Exercise 4. Use the fact that the ML-estimated thermal conductivity of CuCr1.4Sn0.6S4 (copper chromium tin sulfide) is 0.70 W/(m K).

Exercise 4. Use the fact that the ML-estimated thermal conductivity of SrTl2GeSe4 is 0.79 W/(m K).

Exercise 4. Use the fact that the ML-estimated thermal conductivity of Cs0.83Rb0.17I (cesium rubidium iodide) is 1.77 W/(m K).

Exercise 4. Use the fact that the ML-estimated thermal conductivity of Co2Ge3 (cobalt germanide) is 32.8 W/(m K).

Exercise 4. Use the fact that the ML-estimated thermal conductivity of Sm2Hf2O7 (samarium hafnium oxide) is 2.19 W/(m K).

Exercise 4. Use the fact that the ML-estimated thermal conductivity of AgGa0.85In0.15Te2 (silver gallium indium telluride) is 1.18 W/(m K).

Exercise 4. Use the fact that the ML-estimated thermal conductivity of Cu0.792Ni0.088Ag0.1InTe2 is 2.03 W/(m K).

Exercise 4. Use the fact that the ML-estimated thermal conductivity of H2ZrTeO6 is 14.6 W/(m K).